Estimates, from a fitted model

For each compound: ML-estimated fundamental gap [electron volts]; ML-estimated high-frequency permittivity; ML-estimated static dielectric constant
FeI₁.₂Cl₀.₈ | 4.36 4.4 6.4
GaAsSe₄ (I4̄, No. 82) | 1.89 7.2 11
Ta₀.₄As₀.₆InH₂O₅ | 4.09 3.2 10
Ba₂Zn₀.₉Ca₀.₁WO₆ | 3.71 4.4 27
TiNiW₀.₀₂₃₈Mo₀.₀₀₄₂O₃ | 2.49 5.2 20
CaZrS₂.₅₇O₀.₄₃ | 2.38 6.9 37
NiO₀.₉Cl₀.₁ | 3.49 5.0 11
Tb₃InO₆ (terbium indium oxide) (Cmc2₁, No. 36) | 4.27 3.8 13
Zn₀.₅₁Hg₀.₄₉S (zinc mercury sulfide) | 1.72 6.4 13
Cd₃S₃O₁₀ | 5.10 3.0 9
Tl₀.₄In₁.₆Se₃ (thallium indium selenide) | 1.75 7.2 17
Rb₂MnH₉ (rubidium manganese hydride) | 3.54 2.7 5.9
Zn0.95Hg0.05Te | 1.97 7.4 10
PAgH2O4 | 4.48 2.7 7.0
Cs₂Hg₀.₄₅Cd₂.₅₅I₈ (cesium mercury cadmium iodide) | 2.98 3.8 7.9
O₀.₉Sb₀.₁ | 3.07 3.0 5.5